# Machine-learning estimates (not simulated directly)

ML-DFT (r2SCAN) run on tetragonal WRuAl2 [P4/mmm] finished: elastic constant (C33) = 320 GPa
ML-DFT (r2SCAN) run on Zr8Co2C [C2/m] finished: Poisson ratio = 0.30
ML-r²SCAN+rVV10 with HSE06 band edges run on cubic AlP (110) on orthorhombic ZnSiN2 (010) finished: conduction offset (film less substrate) = -1.3 eV
ML-DFT (r2SCAN) run on rhombohedral AcCu2Si [R-3m] finished: longitudinal sound speed = 4.1 km/s
ML-DFT (r2SCAN) run on trigonal La5Rh2As [P-31m] finished: resistivity times mean free path along worst axis = 41 ×10⁻¹⁶ Ω m²
ML-DFT (r2SCAN) run on orthorhombic In2BN15 [Pmma], at T = 300 K finished: lattice thermal conductivity = 1.1 W/(m K)
ML-r²SCAN + spin-orbit coupling run on Ti2Nb2Zn3GeO14 [P1] finished: valence spin splitting coefficient α = 0.088 eV Å
ML-r²SCAN+rVV10 run on monoclinic Cs2Li3I5 [C2/m] finished: zero point energy = 20 meV/atom